{"formula": "Ta(110)/cubic BN(100), fit 2", "xc": "ML-r²SCAN+rVV10 with HSE06 band edges", "remark": "this method failed a lab check", "n-type Schottky barrier height [eV]": 2.64}
{"formula": "BaNa2S2", "sg": "P21/m", "case": "(001) surface", "xc": "ML-r2SCAN", "surface energy [J m⁻²]": 0.44}
{"formula": "Ta3Al", "sg": "Pm-3n", "case": "(110) surface", "xc": "ML-r2SCAN", "surface energy [J m⁻²]": 2.48}
{"formula": "LaY3Pd2", "sg": "Pmc21", "xc": "ML-r2SCAN", "modulus of rigidity (G) [GPa]": 17.6}
{"formula": "RhSnCl5", "sg": "P212121", "case": "(010) surface", "xc": "ML-r2SCAN", "E_vac − E_VBM [eV]": 7.26}
{"formula": "B6As(10-11)/Ta2O5(100)", "xc": "ML-r²SCAN+rVV10 with HSE06 band edges", "valence band lineup (B6As measured from Ta2O5) [eV]": 2.25}
{"formula": "a-Al0.9Sm0.1O0.91N0.39/4H-SiC stack", "xc": "ML-r²SCAN with hybrid band edges", "remark": "a learned potential made the glass; this method failed a lab check; 4f levels left out", "conduction band lineup (Al0.9Sm0.1O0.91N0.39 measured from 4H-SiC) [eV]": 0.62}
{"formula": "Pm-3m BaSnO3(110) on Pnma SrZnO2(001)", "xc": "ML-r²SCAN+rVV10 with HSE06 band edges", "valence band lineup (BaSnO3 measured from SrZnO2) [eV]": -0.73}
{"formula": "amorphous aluminum silicon oxynitride (Al0.53Si0.47O0.779N0.637)", "xc": "ML-r²SCAN+rVV10", "remark": "a learned potential made the glass", "density [g/cm3]": 2.97}
{"formula": "triclinic NaBa2(SO3)2(OH)·H2O", "sg": "P-1", "xc": "ML-HSE06", "high-frequency dielectric constant": 2.67}
{"formula": "monoclinic MnGeTe4", "sg": "P2/m", "xc": "ML-r²SCAN+rVV10", "modulus of rigidity (G) [GPa]": 13.7}
{"formula": "a-La0.49Ta0.41Nb0.1Ox", "xc": "ML-r²SCAN+rVV10", "remark": "a learned potential made the glass", "formation energy [eV atom⁻¹]": -3.43}
{"formula": "Ta(110) on Ga2O3(010) (β-gallia structure)", "xc": "ML-r²SCAN+rVV10", "remark": "this method failed a lab check", "interfacial cleavage energy [J m⁻²]": 3.48}
{"formula": "CaBi2Ta2O9", "sg": "I4/mmm", "xc": "ML-HSE06", "high-frequency dielectric constant": 5.13}
{"formula": "amorphous C42H14Si44 (ρ = 2.550 g/cm³)", "xc": "ML-r²SCAN+rVV10", "remark": "a learned potential made the glass", "formation energy [eV atom⁻¹]": 0.12}
{"formula": "triclinic GaSe2", "sg": "P1", "case": "N at the Se position (N_Se), growth conditions most conducive to defect formation", "xc": "ML-r²SCAN+rVV10 with HSE06 band edges", "remark": "further charges may be stable", "formation energy ΔE_f with the Fermi level at the center of the bandgap [eV]": 2.54}
{"formula": "SrCaGe(100) on top of SnO2(110), fit 2", "xc": "ML-r²SCAN+rVV10", "remark": "this method failed a lab check", "work of separation (WoS) [J m⁻²]": 1.86}
{"formula": "orthorhombic Ba2MgBiSb", "sg": "Cmc2_1", "case": "N at the Bi position (N_Bi)", "xc": "ML-r²SCAN+rVV10 with HSE06 band edges", "remark": "further charges may be stable", "E(0/-1) - E_VBM [eV]": 1.15}
{"formula": "a-B0.52Ge0.48Ox", "xc": "ML-r²SCAN+rVV10", "remark": "a learned potential made the glass", "E-modulus [GPa]": 33.7}
{"formula": "ZnCdBiSbO6", "sg": "P4mm", "xc": "ML-HSE06", "static dielectric constant κ": 25.5}
{"formula": "Li2NiAlCrO5", "sg": "R3m", "xc": "ML-r²SCAN+U", "bulk modulus K [GPa]": 163}
{"formula": "largely disordered TlLa on amorphous ZrO2", "xc": "ML-r2SCAN", "remark": "a learned potential made the glass", "W_sep (unrelaxed) [J m⁻²]": 3.47}
{"formula": "TiO2-terminated cubic perovskite-structured BaTiO3(001) with a Hf(0001) overlayer", "xc": "ML-r²SCAN+rVV10 with HSE06 band edges", "n-type Schottky barrier height [eV]": -0.09}
{"formula": "monoclinic NaAl7ON7Li", "sg": "C2/m", "xc": "ML-r2SCAN", "modulus of rigidity (G) [GPa]": 100}